These calculated values have been blurred a little, so none is exact

A C atom occupying a N lattice site next to a C atom occupying a N lattice site (C_N–C_N) in h-BN was studied in approximate hybrid DFT (HSE06), where its acceptor level (0/-) below E_c equals 3.57 eV.

N on O's site in cubic Sc2O3 [Ia-3] was studied in approximate hybrid DFT (HSE06), where its transition level (2+/0) below E_c equals 4.38 eV.